These calculated values have been blurred a little, so none is exact

B on N's site next to Be on B's site in bulk hexagonal BN was studied in approximate HSE06, where its -1/-2 charge-state transition energy above the VBM equals 4.67 eV. Within approximate HSE06, the La-on-Hf substitution in the first coordination shell of the Nb_Hf substitutional defect in m-HfO2 is found to have a thermodynamic +1/0 level above the valence band of 0.28 eV.